## CdZnGe<sub>2</sub>P<sub>4</sub> [I-4], sulfur replacing phosphorus (SP)
ML-r²SCAN with HSE06 band edges results
remark: further charges may be stable
E(0/+) - E<sub>VBM</sub>: 1.43 eV

## Cu<sub>2</sub>CdSiSeS<sub>3</sub> [Cm], bromine replacing sulfur (BrS)
ML-HSE06 hybrid DFT results
remark: further charges may be stable
E(0/+) - E<sub>VBM</sub>: 2.02 eV

## SiO<sub>2</sub> (silica) [P2<sub>1</sub>/c], nitrogen replacing oxygen (NO)
ML-DD-RSH-CAM results
remark: further charges may be stable
E(0/+) - E<sub>VBM</sub>: 3.15 eV

## full-Heusler Na<sub>2</sub>TlSb, antimony antisite on the sodium site (SbNa)
ML-r²SCAN+rVV10 with HSE06 band edges results
remark: further charges may be stable
E(0/+) - E<sub>VBM</sub>: 0.31 eV

## In3AsSe3 [Cm], N on Se's site
ML-DD-RSH-CAM results
remark: further charges may be stable
E(0/+) - E<sub>VBM</sub>: 0.30 eV

## CsTh2As2P [P-3m1], O on P's site
ML-HSE06 hybrid DFT results
remark: further charges may be stable
E(0/+) - E<sub>VBM</sub>: 1.10 eV

## ZnSnO<sub>3</sub> (zinc metastannate) [R3c], aluminum replacing zinc (AlZn)
ML-r²SCAN with HSE06 band edges results
remark: further charges may be stable
E(0/+) - E<sub>VBM</sub>: 3.12 eV

## RaV<sub>2</sub>TeO<sub>8</sub> [Pba2], vanadium antisite on the tellurium site
ML-r²SCAN with HSE06 band edges results
remark: further charges may be stable
E(0/+) - E<sub>VBM</sub>: 1.88 eV

## PtSe<sub>2</sub> (platinum diselenide) [R-3m], vacant selenium site (VSe)
ML-r²SCAN+rVV10 with HSE06 band edges results
remark: further charges may be stable
E(0/+) - E<sub>VBM</sub>: 0.19 eV

## BaSi<sub>4</sub>O<sub>9</sub> [P321], antimony replacing silicon (SbSi)
ML-HSE06 hybrid DFT results
remark: further charges may be stable
E(0/+) - E<sub>VBM</sub>: 4.14 eV

## Sn<sub>3</sub>Ge<sub>2</sub>Se<sub>2</sub>S<sub>8</sub> [P4/mmm], chlorine replacing sulfur (ClS)
ML-HSE06 hybrid DFT results
remark: further charges may be stable
E(0/+) - E<sub>VBM</sub>: 1.59 eV

## Cd<sub>2</sub>ZnO<sub>3</sub> [Imm2], fluorine replacing oxygen (FO)
ML-HSE06 hybrid DFT results
remark: further charges may be stable
E(0/+) - E<sub>VBM</sub>: 1.23 eV

## ordered GaAs<sub>0.875</sub>P<sub>0.125</sub> [F-43m], oxygen replacing arsenic (OAs)
ML-r²SCAN with HSE06 band edges results
remark: further charges may be stable
E(0/+) - E<sub>VBM</sub>: 0.93 eV

## TlGaSi<sub>2</sub>O<sub>6</sub> [P1], thallium antisite on the gallium site (TlGa)
ML-DD-RSH-CAM results
remark: further charges may be stable
E(0/+) - E<sub>VBM</sub>: 1.88 eV

## HgBe<sub>2</sub>Se<sub>3</sub> [Cc], nickel replacing beryllium (NiBe)
ML-r²SCAN+rVV10 with HSE06 band edges results
remark: further charges may be stable
E(0/+) - E<sub>VBM</sub>: 0.29 eV

## FeTe<sub>2</sub> (iron ditelluride) [Pnnm], oxygen replacing tellurium (OTe)
ML-r²SCAN with HSE06 band edges results
remark: further charges may be stable
E(0/+) - E<sub>VBM</sub>: 0.32 eV